{"compound": "K4Au7Ge2", "space_group": "R-3m", "system": "(0001) surface", "method": "ML-r2SCAN+rVV10", "work function φ [eV]": 2.88}
{"compound": "Zn4FeSn12Pt2W2", "space_group": "P4/mmm", "system": "(100) surface", "method": "ML-r²SCAN", "work function φ [eV]": 4.34}
{"compound": "Al2B3", "space_group": "Cmcm", "system": "(170) surface", "method": "ML-r²SCAN", "work function φ [eV]": 4.29}
{"compound": "Y3Ti7Co2Tc7Au8", "space_group": "R-3m", "system": "(0001) surface", "method": "ML-r²SCAN", "work function φ [eV]": 3.56}
{"compound": "MnN", "space_group": "Fm-3m", "system": "(210) surface", "method": "ML-r²SCAN", "work function φ [eV]": 3.98}
{"compound": "(001)-oriented orthorhombic Cu-Zn-Ga compound CuZn2Ga surface", "space_group": "Pmmn, no. 59", "method": "ML-r²SCAN", "work function φ [eV]": 4.36}
{"compound": "orthorhombic titanium aluminum silicide (TiAlSi)", "space_group": "Fdd2, no. 43", "system": "(120) facet", "method": "ML-r²SCAN", "work function φ [eV]": 4.13}
{"compound": "(0001)-oriented trigonal Er2NBr2 surface", "space_group": "P-3m1, no. 164", "method": "ML-r2SCAN+rVV10", "work function φ [eV]": 3.87}